{"formula": "Sn(100) on V-ended V3Si(001) (A15 structure)", "xc": "ML-r²SCAN+rVV10", "remark": "this method failed a lab check", "interfacial work of adhesion (bounded above by 2γ of the metal) [J/m²]": 1.17}
{"formula": "Ru(0001) on RhSi(001) (FeSi structure)", "xc": "ML-r²SCAN+rVV10", "remark": "this method failed a lab check", "interfacial work of adhesion (bounded above by 2γ of the metal) [J/m²]": 4.17}
{"formula": "MnP-type nickel monosilicide (011) covered by rhodium(111)", "xc": "ML-r²SCAN+rVV10", "remark": "this method failed a lab check", "interfacial work of adhesion (bounded above by 2γ of the metal) [J/m²]": 4.37}
{"formula": "X2 oxyorthosilicate-type yttrium orthosilicate (−111) covered by Pt₃Sn(111)", "xc": "ML-r²SCAN+rVV10", "remark": "this method failed a lab check", "interfacial work of adhesion (bounded above by 2γ of the metal) [J/m²]": 1.11}
{"formula": "V-terminated A15-type trivanadium silicide (001) covered by rhenium(0001)", "xc": "ML-r²SCAN+rVV10", "remark": "this method failed a lab check", "interfacial work of adhesion (bounded above by 2γ of the metal) [J/m²]": 4.93}
{"formula": "Cr(110) on CaO(001) (rock salt structure)", "xc": "ML-r²SCAN+rVV10", "remark": "this method failed a lab check", "interfacial work of adhesion (bounded above by 2γ of the metal) [J/m²]": 0.98}
{"formula": "Zr-terminated orthorhombic perovskite-type strontium zirconate (101) covered by scandium(0001)", "xc": "ML-r²SCAN+rVV10", "remark": "this method failed a lab check", "interfacial work of adhesion (bounded above by 2γ of the metal) [J/m²]": 2.22}
{"formula": "Fe2P-type palladium silicide (11−21) covered by tungsten(110)", "xc": "ML-r²SCAN+rVV10", "remark": "this method failed a lab check", "interfacial work of adhesion (bounded above by 2γ of the metal) [J/m²]": 4.22}
{"formula": "Ba(110) on SnO(001) (litharge structure)", "xc": "ML-r²SCAN+rVV10", "remark": "this method failed a lab check", "interfacial work of adhesion (bounded above by 2γ of the metal) [J/m²]": 0.465}
{"formula": "Sr-terminated orthorhombic perovskite-type strontium zirconate (010) covered by copper(001)", "xc": "ML-r²SCAN+rVV10", "remark": "this method failed a lab check", "interfacial work of adhesion (bounded above by 2γ of the metal) [J/m²]": 0.98}
{"formula": "CrB-type vanadium monoboride (101) covered by CuAu(101)", "xc": "ML-r²SCAN+rVV10", "remark": "this method failed a lab check", "interfacial work of adhesion (bounded above by 2γ of the metal) [J/m²]": 2.82}
{"formula": "Zn(0001) on SiO2(001) (α-cristobalite structure)", "xc": "ML-r²SCAN+rVV10", "remark": "this method failed a lab check", "interfacial work of adhesion (bounded above by 2γ of the metal) [J/m²]": 0.95}